# Surrogate-model predictions for real and hypothetical materials (not calculations)

ML-HSE06 hybrid DFT run on Mg2Si5P8 (Pmn2_1, no. 31) finished: predicted direct gap Eg^dir = 1.85 eV